# Machine-learning estimates for known or invented materials

crystal  method  remark  result
In0.5Al0.1875Ga0.3125As/AlAs0.25P0.75 on GaAs(110)  ML-HSE06 with spin–orbit coupling  this method failed a lab check  electron barrier from In0.5Al0.1875Ga0.3125As into AlAs0.25P0.75 0.04 eV
interface of GaAs with In0.25Al0.75As0.3125P0.6875, pseudomorphic on GaAs(001)  ML-HSE06 with spin–orbit coupling  this method failed a lab check  electron barrier from GaAs into In0.25Al0.75As0.3125P0.6875 0.03 eV
interface of In0.8125Ga0.1875As with GaAs0.3125Sb0.6875, pseudomorphic on InAs(110)  ML-HSE06 with spin–orbit coupling  this method failed a lab check  electron barrier from In0.8125Ga0.1875As into GaAs0.3125Sb0.6875 0.53 eV
interface of ZnSe with In0.25Al0.4375Ga0.3125As0.5P0.5, pseudomorphic on GaAs(001)  ML-HSE06 with spin–orbit coupling  this method failed a lab check  electron barrier from ZnSe into In0.25Al0.4375Ga0.3125As0.5P0.5 0.21 eV
interface of GaAs0.8125P0.1875 with Hg0.1875Zn0.8125Te, pseudomorphic on GaAs(001)  ML-HSE06 with spin–orbit coupling  this method failed a lab check  electron barrier from GaAs0.8125P0.1875 into Hg0.1875Zn0.8125Te 0.30 eV
interface of In0.3125Ga0.6875Sb with Zn0.125Cd0.6875Mg0.1875Se, pseudomorphic on InP(001)  ML-HSE06 with spin–orbit coupling  this method failed a lab check  electron barrier from In0.3125Ga0.6875Sb into Zn0.125Cd0.6875Mg0.1875Se -0.48 eV
interface of In0.125Ga0.875Sb with InAs0.75Sb0.25, pseudomorphic on AlAs0.25Sb0.75(001)  ML-HSE06 with spin–orbit coupling  this method failed a lab check  electron barrier from In0.125Ga0.875Sb into InAs0.75Sb0.25 -0.81 eV
AlAs0.875Sb0.125/GaP0.375Sb0.625 on InP(001)  ML-HSE06 with spin–orbit coupling  this method failed a lab check  electron barrier from AlAs0.875Sb0.125 into GaP0.375Sb0.625 0.11 eV
In0.3125Ga0.6875As0.75P0.25/In0.75Ga0.25P on GaAs(001)  ML-HSE06 with spin–orbit coupling  this method failed a lab check  electron barrier from In0.3125Ga0.6875As0.75P0.25 into In0.75Ga0.25P 0.09 eV
Si0.75Ge0.25/Si0.90625Sn0.09375 on Si0.5Ge0.5(001)  ML-HSE06 with spin–orbit coupling  this method failed a lab check  electron barrier from Si0.75Ge0.25 into Si0.90625Sn0.09375 0.01 eV
interface of Zn0.5625Cd0.4375Se with Hg0.5Zn0.5Se, pseudomorphic on GaAs(110)  ML-HSE06 with spin–orbit coupling  this method failed a lab check  electron barrier from Zn0.5625Cd0.4375Se into Hg0.5Zn0.5Se -0.68 eV
interface of In0.1875Al0.125Ga0.6875Sb with InSb, pseudomorphic on InAs0.4375Sb0.5625(001)  ML-HSE06 with spin–orbit coupling  this method failed a lab check  electron barrier from In0.1875Al0.125Ga0.6875Sb into InSb -0.07 eV
interface of AlAs with AlSb, pseudomorphic on In0.25Al0.75Sb(001)  ML-HSE06 with spin–orbit coupling  this method failed a lab check  electron barrier from AlAs into AlSb 0.79 eV
interface of In0.0625Ga0.9375As0.6875Sb0.3125 with Al0.5625Ga0.4375As, pseudomorphic on InP(001)  ML-HSE06 with spin–orbit coupling  this method failed a lab check  electron barrier from In0.0625Ga0.9375As0.6875Sb0.3125 into Al0.5625Ga0.4375As 0.45 eV
In0.6875Al0.3125Sb/In0.5Al0.5As0.5625Sb0.4375 on InAs(001)  ML-HSE06 with spin–orbit coupling  this method failed a lab check  electron barrier from In0.6875Al0.3125Sb into In0.5Al0.5As0.5625Sb0.4375 -0.27 eV
interface of In0.75Al0.25As with Al0.3125Ga0.6875As0.375Sb0.625, pseudomorphic on In0.75Al0.25P(001)  ML-HSE06 with spin–orbit coupling  this method failed a lab check  electron barrier from In0.75Al0.25As into Al0.3125Ga0.6875As0.375Sb0.625 0.70 eV
GaSb/In0.5Al0.5As0.5Sb0.5 on AlSb(001)  ML-HSE06 with spin–orbit coupling  this method failed a lab check  electron barrier from GaSb into In0.5Al0.5As0.5Sb0.5 0.01 eV
interface of Al0.8125Ga0.1875As0.375Sb0.625 with GaSb, pseudomorphic on AlP(001)  ML-HSE06 with spin–orbit coupling  this method failed a lab check  electron barrier from Al0.8125Ga0.1875As0.375Sb0.625 into GaSb 0.19 eV
interface of Zn0.6875Cd0.3125Se with Zn0.5Cd0.5Se, pseudomorphic on Zn0.875Cd0.125Se(001)  ML-HSE06 with spin–orbit coupling  this method failed a lab check  electron barrier from Zn0.6875Cd0.3125Se into Zn0.5Cd0.5Se -0.17 eV
interface of Al0.9375Ga0.0625As0.625P0.375 with Hg0.125Zn0.875Se, pseudomorphic on InAs(110)  ML-HSE06 with spin–orbit coupling  this method failed a lab check  electron barrier from Al0.9375Ga0.0625As0.625P0.375 into Hg0.125Zn0.875Se -0.44 eV
interface of In0.5Al0.125Ga0.375As0.6875P0.3125 with GaAs0.5Sb0.5, pseudomorphic on GaSb(110)  ML-HSE06 with spin–orbit coupling  this method failed a lab check  electron barrier from In0.5Al0.125Ga0.375As0.6875P0.3125 into GaAs0.5Sb0.5 0.18 eV
In0.625Al0.375P/In0.3125Ga0.6875P on GaAs(001)  ML-HSE06 with spin–orbit coupling  this method failed a lab check  electron barrier from In0.625Al0.375P into In0.3125Ga0.6875P -0.04 eV
interface of Si0.71875Ge0.28125 with Si0.625Ge0.375, pseudomorphic on Ge(001)  ML-HSE06 with spin–orbit coupling  this method failed a lab check  electron barrier from Si0.71875Ge0.28125 into Si0.625Ge0.375 0.09 eV
interface of InP with ZnS0.5Te0.5, pseudomorphic on GaSb(001)  ML-HSE06 with spin–orbit coupling  this method failed a lab check  electron barrier from InP into ZnS0.5Te0.5 0.61 eV
Al0.625Ga0.375As0.0625Sb0.9375/In0.375Al0.625Sb on GaSb(001)  ML-HSE06 with spin–orbit coupling  this method failed a lab check  electron barrier from Al0.625Ga0.375As0.0625Sb0.9375 into In0.375Al0.625Sb 0.00 eV
interface of GaSb with InSb, pseudomorphic on InAs0.8125Sb0.1875(001)  ML-HSE06 with spin–orbit coupling  this method failed a lab check  electron barrier from GaSb into InSb -0.10 eV
interface of Al0.875Ga0.125As0.625P0.375 with AlAs0.375P0.625, pseudomorphic on In0.125Al0.875As(001)  ML-HSE06 with spin–orbit coupling  this method failed a lab check  electron barrier from Al0.875Ga0.125As0.625P0.375 into AlAs0.375P0.625 -0.16 eV
Si0.4375Ge0.5625/Al0.8125Ga0.1875As on GaAs(001)  ML-HSE06 with spin–orbit coupling  this method failed a lab check  electron barrier from Si0.4375Ge0.5625 into Al0.8125Ga0.1875As 0.27 eV
interface of In0.875Al0.125As0.5625P0.4375 with AlSb, pseudomorphic on InP(001)  ML-HSE06 with spin–orbit coupling  this method failed a lab check  electron barrier from In0.875Al0.125As0.5625P0.4375 into AlSb 0.67 eV
interface of Hg0.1875Mg0.8125Te with MgTe, pseudomorphic on MgTe(001)  ML-HSE06 with spin–orbit coupling  this method failed a lab check  electron barrier from Hg0.1875Mg0.8125Te into MgTe 0.65 eV
interface of In0.9375Ga0.0625As with In0.6875Al0.3125P, pseudomorphic on GaAs(001)  ML-HSE06 with spin–orbit coupling  this method failed a lab check  electron barrier from In0.9375Ga0.0625As into In0.6875Al0.3125P 0.90 eV
AlSb/GaN on GaN(0001)  ML-HSE06 with spin–orbit coupling  this method failed a lab check  electron barrier from AlSb into GaN 0.13 eV